According to ML-r2SCAN meta-GGA, AlSiAs3 in Pnma has a conduction-band effective mass of 0.31 m₀.